# ML estimates

ML-DFT (r2SCAN) run on La4N2S3 in Pnnm, orthorhombic finished: static k value = 20